Estimated by a model fitted to DFT

P21/c Co2Al9(001) on Fm-3m AgBr(100) | estimated r2SCAN+rVV10 (remark: this method failed a lab check: work of separation) | work of separation: 1.19 J/m²
film of Pt3Si(11-1) [C2/m] on LiRhO2(10-14) [R-3m] | estimated r2SCAN+rVV10 (remark: this method failed a lab check: work of separation) | work of separation: 2.09 J/m²
film of YRh2(111) [Fd-3m] on CaMg2Sb2(0001) [P-3m1] | estimated r2SCAN+rVV10 (remark: this method failed a lab check: work of separation) | work of separation: 2.18 J/m²
In(101)/ZnF2(110) (rutile type) interface | estimated r2SCAN+rVV10 (remark: this method failed a lab check: a work of adhesion's change between two substrates) | work of separation: 0.52 J/m²
film of Li(110) [Im-3m] on ZnSnP2(110) [I-42d] | estimated r2SCAN+rVV10 (remark: this method failed a lab check: work of separation) | work of separation: 1.84 J/m²
Mo(110)/LaGaO3(120) (orthorhombic perovskite type) interface | estimated r2SCAN+rVV10 (remark: this method failed a lab check: a work of adhesion's change between two substrates) | work of separation: 1.92 J/m²
film of AlTi4N3(0001) [P6_3/mmc] on SrCaSn(100) [Pnma] | estimated r2SCAN+rVV10 (remark: this method failed a lab check: work of separation) | work of separation: 1.53 J/m²
film of Ni3Sn4(100) [C2/m] on SrZnO2(101) [Pnma] | estimated r2SCAN+rVV10 (remark: this method failed a lab check: work of separation) | work of separation: 1.57 J/m²
Pm-3n Mo3Si(100) on I4/m Ta4N5(001) | estimated r2SCAN+rVV10 | work of separation: 3.28 J/m²
P63/mmc GaSe(0001) on Fd-3m Si(100) | estimated r2SCAN+rVV10 | work of separation: 0.34 J/m²
film of YCu5(10-10) [P6/mmm] on Ag3AsS4(010) [Pmn2_1] | estimated r2SCAN+rVV10 (remark: this method failed a lab check: work of separation) | work of separation: 2.51 J/m²
film of BP(100) [F-43m] on MgB4(101) [Pnma] | estimated r2SCAN+rVV10 | work of separation: 3.32 J/m²
Cmcm YGe(001) on Pm-3m ScPd3(100) | estimated r2SCAN+rVV10 | work of separation: 2.76 J/m²
film of CaBr2(010) [Pnnm] on BaS3(100) [P-42_1m] | estimated r2SCAN+rVV10 | work of separation: 0.8 J/m²
film of NbAu2(10-11) [P6/mmm] on GdTaO4(001) [P2/c] | estimated r2SCAN+rVV10 (remark: this method failed a lab check: work of separation) | work of separation: 1.31 J/m²
Pm-3m MgAu(100) on I-42d CuPN2(110) | estimated r2SCAN+rVV10 (remark: this method failed a lab check: work of separation) | work of separation: 2.24 J/m²